Surrogate-model predictions

compound, case, functional, binding energy (positive if they attract) (Fermi level at the conduction band's bottom) [eV]
monoclinic HfO2, nearest-neighbour configuration of substitutional Re on the Hf site and one C atom in place of a host O atom, ML-predicted HSE06, -0.37